Surrogate-model predictions

Crystal, Functional, Remark, Work of separation [J/m²]
TmOI(001) (P4/nmm) on Cs2PtC2(10-10) (P-3m1), ML-r2SCAN+rVV10, -, 0.32
Mo(100) (Im-3m) on YRh2(111) (Fd-3m), ML-r2SCAN+rVV10, -, 3.8
Cmcm LaRh(010) on Fd-3m MgAl2O4(100), ML-r2SCAN+rVV10, this method failed a lab check: work of separation, 2.21
TaGe2(10-10) (P6222) on LaS(100) (Fm-3m), ML-r2SCAN+rVV10, -, 1.85
NdZn(111) (Pm-3m) on Ni3C(01-12) (R-3c), ML-r2SCAN+rVV10, -, 3.66
SrHg(100) (Pm-3m) on V8N(100) (P42/mnm), ML-r2SCAN+rVV10, -, 2.58
Fd-3m ZrMo2(111) on Pm-3m TiIr3(110), ML-r2SCAN+rVV10, -, 5.78
InGaO3(11-20) (P63/mmc) on CdSiAs2(101) (I-42d), ML-r2SCAN+rVV10, -, 0.78
ErMg(100) (Pm-3m) on YCrO3(001) (Pnma), ML-r2SCAN+rVV10, this method failed a lab check: work of separation, 3.27
P213 ZrOS(110) on P-43m Cu3NbSe4(110), ML-r2SCAN+rVV10, -, 0.9
Ni(100) (Fm-3m) on GaP(110) (F-43m), ML-r2SCAN+rVV10, this method failed a lab check: work of separation, 3.05
R-3m Bi4Te3(10-14) on Pnma PbCl2(001), ML-r2SCAN+rVV10, -, 0.35
Pm-3m TaIr3(111) on Fd-3m SrPd2(111), ML-r2SCAN+rVV10, -, 2.99
Pt3Ge(112) (I4/mcm) on Zr3Si(110) (P42/n), ML-r2SCAN+rVV10, -, 5.14
ZnO2H2(101) (P212121) on Al2O3(01-12) (R-3c), ML-r2SCAN+rVV10, -, 1.45
YH2(111) (Fm-3m) on Li3P(10-10) (P63/mmc), ML-r2SCAN+rVV10, this method failed a lab check: work of separation, 0.72